Q: What does ML-DFT-r2SCAN give for Sc<sub>5</sub>Al<sub>2</sub>Ga [I4/mcm, No. 140]?
A: The estimated E<sub>g</sub> is 0.00 eV.